| Crystal | Space group | Method | Remark | Result |
|---|---|---|---|---|
| (0001)-oriented ZnSnB2O6 surface | R-3 | ML-r2SCAN+rVV10 | - | E_vac − E_VBM 6.56 eV |
| ScPt on amorphous Al2O3 | - | ML-r2SCAN | a learned potential made the glass; this method failed a lab check | effective gate work function φ_m,eff 3.70 eV |
| calcium titanate (010) grown on tantalum(V) nitride (001) | - | ML-r2SCAN+rVV10 with HSE06 band edges | - | ΔE_v (CaTiO3 relative to Ta3N5) -1.69 eV |
| LaAtBr2 | P21/m | ML-r2SCAN | - | r2SCAN high-frequency relative permittivity 4.78 |